Machine-learning estimates, not calculations

CuNbO3(110) [C2/m]/BiPO4(10-10) [P3121] stack
functional: ML-estimated r2SCAN+rVV10
work of separation: 1.17 J/m²